ML estimates for materials that may not exist

Q: What does ML-HSE06 give for a Nd-on-Sr substitution in tetragonal GeSr2 (space group P42/mnm) (remark: further charges may be stable; 4f levels left out)?
A: The (0/+) thermodynamic transition level above the valence band edge is 0.66 eV.

Q: What does ML-r2SCAN+rVV10 give for orthorhombic Ag2Si2S5 (space group Pmm2)?
A: The compression modulus is 41.4 GPa.

Q: What does ML-r2SCAN with hybrid band edges give for an a-MgHfO3 gate dielectric on GaN (remark: a learned potential made the glass; this method failed a lab check)?
A: The electron injection barrier is 1.73 eV.

Task: estimate the ML-r2SCAN+rVV10 with HSE06 band edges result for a PtAs2(110)/YNiBi(110) stack, coincidence cell 2.
Answer: barrier height for holes going from the film to the substrate -0.44 eV